Estimates, from a fitted model

Columns: ML-estimated C_33 [GPa]; ML-estimated thermal conductivity λ [W/(m K)]; ML-estimated formation enthalpy [eV/atom]
Tm2FeRu4Ge2: 273 5.9 -0.57
CsCdI3: 27.6 0.34 -1.2
Sn0.9Ge0.1: 80 28 -0.03
H3NaCr2O8: 50 2.1 -1.5
CrGe2: 245 3.9 -0.04
GdDy2Se2F5: 142 2.1 -3.6
tellurium disulfide: 67 1.8 0.00
CaIF: 20.7 2.3 -3.0
Ir0.05Ru0.95: 606 80 0.02
K3AlBr5: 28.1 0.62 -1.8
HoIr2B2C: 374 21 -0.59
P6222 NbPd2: 354 42 -0.38
Mg0.035Zr0.035Al0.8742Ga0.0558N: 337 12 -1.6